Surrogate-model predictions

| Crystal | Method | Remark | Work of separation [J/m²] |
|---|---|---|---|
| Ir₂Si(100)/NiGe(101) interface | ML-predicted r2SCAN+rVV10 | - | 3.76 |
| Pm-3n Mo3Si(110) on Cmcm AgCuS(010) | ML-predicted r2SCAN+rVV10 | this method failed a lab check: work of separation | 3.16 |
| Cu(001) on OsB2(110) (ruthenium diboride structure) | ML-predicted r2SCAN+rVV10 | this method has passed no lab check, and failed one on pairs that react | 3.45 |
| Mo₅Si₃(101)/Mo₃Te₄(101̄1) interface | ML-predicted r2SCAN+rVV10 | - | 2.31 |